Estimates, from a fitted model

For each compound: ML-estimated microhardness [GPa]; ML-estimated formation enthalpy [eV/atom]; ML-estimated incompressibility [gigapascals]
Ga2SiNiSnTe7: 2.08 -0.33 34.0
TaTe3: 1.94 -0.36 43.5
LiMnB2Ru: 9.4 -0.32 126
Ti0.9Ta0.1C: 30.5 -0.97 251
ErB4S (Pbam): 18.6 -0.85 156
Sc3AlC2: 8.7 -0.73 122
FeCoCuPd: 2.44 -0.06 159
Fe2Co0.8Rh1.2Ni: 2.15 -0.11 169
CuHgAsS3: 1.45 -0.24 44.6
Hf2.8Ni2Sn0.2: 9.3 -0.50 147
CrMnPCoNi0.95Zr0.05: 6.6 -0.46 153
Cd2OB4: 9.6 -0.43 115
Sr2Mg3O5: 7.7 -3.08 118
FeMnCrPtIr: 3.20 -0.27 193
MnPd5As: 3.16 -0.38 147
Sn2Ir3 (P63/mmc): 7.3 -0.23 198
CeGa0.66Sn1.34 (I41/amd): 2.63 -0.68 64
LuSiNi3: 7.7 -0.66 149
Fe2.85Ga0.15N1.08: 7.6 -0.10 176
VPb: 2.77 0.07 83
Y0.98Nb0.02H1.88: 3.72 -0.76 82
Cs4Sm3Zn2PSe10: 1.91 -1.51 25.1
V5Te8: 2.53 -0.49 48.4
CsPt3: 2.47 -0.11 81